- largely disordered HfPt gate electrode on amorphous HfO<sub>2</sub>, with 7 O/nm² at the interface: ML-r2SCAN (remark: a learned potential made the glass; this method failed a lab check) effective workfunction Φ<sub>eff</sub> 3.91 eV
- crystalline IrW gate electrode on amorphous SiO<sub>2</sub>: ML-r2SCAN (remark: a learned potential made the glass; this method failed a lab check) effective workfunction Φ<sub>eff</sub> 4.70 eV
- Zr3Ca on amorphous Al2O3: ML-r2SCAN (remark: a learned potential made the glass; this method failed a lab check) effective workfunction Φ<sub>eff</sub> 3.30 eV
- MoPt gate electrode on amorphous HfO<sub>2</sub>, with 4.5 O/nm² at the interface: ML-r2SCAN (remark: a learned potential made the glass; this method failed a lab check) effective workfunction Φ<sub>eff</sub> 4.94 eV
- largely disordered AlPd on amorphous HfO2 with 7 O/nm² between them: ML-r2SCAN (remark: a learned potential made the glass; this method failed a lab check) effective workfunction Φ<sub>eff</sub> 4.15 eV
- Bi<sub>3</sub>Pt gate electrode on amorphous ZrO<sub>2</sub>, with 2 O/nm² at the interface: ML-r2SCAN (remark: a learned potential made the glass; this method failed a lab check) effective workfunction Φ<sub>eff</sub> 4.62 eV
- largely disordered La<sub>3</sub>Mo gate electrode on amorphous HfSiO<sub>4</sub>: ML-r2SCAN (remark: a learned potential made the glass; this method failed a lab check) effective workfunction Φ<sub>eff</sub> 3.60 eV
- Cu3Hf on amorphous Al2O3 with 7 O/nm² between them: ML-r2SCAN (remark: a learned potential made the glass; this method failed a lab check) effective workfunction Φ<sub>eff</sub> 4.48 eV
- largely disordered AlHf gate electrode on amorphous HfO<sub>2</sub>: ML-r2SCAN (remark: a learned potential made the glass; this method failed a lab check) effective workfunction Φ<sub>eff</sub> 3.60 eV
- crystalline V3Ag on amorphous HfO2 with 7 O/nm² between them: ML-r2SCAN (remark: a learned potential made the glass; this method failed a lab check) effective workfunction Φ<sub>eff</sub> 3.95 eV
- Au<sub>3</sub>Sb gate electrode on amorphous Al<sub>2</sub>O<sub>3</sub>: ML-r2SCAN (remark: a learned potential made the glass; this method failed a lab check) effective workfunction Φ<sub>eff</sub> 4.64 eV
- crystalline Ru<sub>3</sub>Ti gate electrode on amorphous ZrO<sub>2</sub>, with 2 O/nm² at the interface: ML-r2SCAN (remark: a learned potential made the glass; this method failed a lab check) effective workfunction Φ<sub>eff</sub> 4.22 eV